Surrogate-model predictions

With ML-estimated r2SCAN+rVV10, we obtain for a film of copper(001) on ilmenite-type magnesium titanate (101̄4) (remark: this method failed a lab check: a work of adhesion's change between two substrates) a work of separation of 1.03 J/m2.
With ML-estimated r2SCAN+rVV10, we obtain for a film of Cu3Au-type NbIr₃(110) on trigonal praseodymium oxyselenide (0001) (remark: this method failed a lab check: work of separation) a work of separation of 1.99 J/m2.
Calculations on a film of tetragonal dimolybdenum boride (001) on anti-ThCr2Si2-type La₂BiO₂(101) with ML-estimated r2SCAN+rVV10 yield a work of separation of 2.27 J/m2.
Calculations on a film of anti-ThCr2Si2-type Gd₂BiO₂(001) on hexagonal tungsten carbide (101̄0) with ML-estimated r2SCAN+rVV10 yield a work of separation of 3.34 J/m2.
With ML-estimated r2SCAN+rVV10, we obtain for a film of hexagonal Pt₂B(101̄0) on rhombohedral perovskite cesium germanium iodide (112̄0) (remark: this method failed a lab check: work of separation) a work of separation of 0.51 J/m2.
With ML-estimated r2SCAN+rVV10, we obtain for Pmmn CrSBr(001) on P-3m1 MgBe2N2(10-11) a work of separation of 0.35 J/m2.
With ML-estimated r2SCAN+rVV10, we obtain for a film of hexagonal yttrium diboride (101̄1) on cubic LaPd₃(111) a work of separation of 2.43 J/m2.
Calculations on a film of CsCl-type YAg(100) on cubic potassium magnesium fluoride (100) with ML-estimated r2SCAN+rVV10 (remark: this method failed a lab check: work of separation) yield a work of separation of 0.75 J/m2.
With ML-estimated r2SCAN+rVV10, we obtain for a film of monoclinic zirconia(111̄) on monoclinic HgCdO₂(100) a work of separation of 1.37 J/m2.
With ML-estimated r2SCAN+rVV10, we obtain for P-1 In4Sn3O12(100) on I-42m Ag2BaGeS4(110) a work of separation of 1.37 J/m2.
With ML-estimated r2SCAN+rVV10, we obtain for a film of 1T-PtTe₂(0001) on hexagonal CaAgAs(0001) (remark: this method failed a lab check: work of separation) a work of separation of 0.7 J/m2.
Calculations on a film of hexagonal Y₅Ge₃(101̄0) on fcc copper(100) with ML-estimated r2SCAN+rVV10 yield a work of separation of 2.78 J/m2.
Calculations on a film of rhombohedral manganese titanate (0001) on layered hexagonal MgMoN₂(0001) with ML-estimated r2SCAN+rVV10 yield a work of separation of 2.91 J/m2.
Calculations on a film of trigonal zirconium ditelluride (0001) on cubic AuZn(111) with ML-estimated r2SCAN+rVV10 yield a work of separation of 0.77 J/m2.
Calculations on Fm-3m Ca(110) on C2/m Ti8Se3(001) with ML-estimated r2SCAN+rVV10 yield a work of separation of 1.68 J/m2.
Calculations on a film of cubic ScNiSb(110) on monoclinic barium bismuthate (111) with ML-estimated r2SCAN+rVV10 yield a work of separation of 3.01 J/m2.
Calculations on a film of yttrium(0001) on B-terminated rhenium diboride-type rhenium diboride (0001) with ML-estimated r2SCAN+rVV10 (remark: this method has passed no lab check, and failed one on pairs that react) yield a work of separation of 3.84 J/m2.
Calculations on a film of rhombohedral titanium(III) oxide (0001) on tetragonal Ca₂ZnN₂(001) with ML-estimated r2SCAN+rVV10 (remark: this method failed a lab check: work of separation) yield a work of separation of 2.19 J/m2.
Calculations on Pm-3n Mo3Si(100) on Fm-3m KCl(100) with ML-estimated r2SCAN+rVV10 (remark: this method failed a lab check: work of separation) yield a work of separation of 0.6 J/m2.
Calculations on a film of hexagonal tungsten mononitride (101̄0) on cubic sodium bromide (100) with ML-estimated r2SCAN+rVV10 (remark: this method failed a lab check: work of separation) yield a work of separation of 0.36 J/m2.
With ML-estimated r2SCAN+rVV10, we obtain for Ir(001) on N-ended MoN(11−20) (δ-MoN structure) (remark: this method has passed no lab check, and failed one on pairs that react) a work of separation of 2.75 J/m2.
Calculations on Pm-3m FeNi3(111) on Pm-3m ThRh3(111) with ML-estimated r2SCAN+rVV10 yield a work of separation of 3.75 J/m2.
With ML-estimated r2SCAN+rVV10, we obtain for a film of orthorhombic calcium chloride (100) on tetragonal copper indium sulfide (110) a work of separation of 0.34 J/m2.
With ML-estimated r2SCAN+rVV10, we obtain for a film of tetragonal ditantalum silicide (211) on cubic lanthanum hexaboride (111) a work of separation of 2.84 J/m2.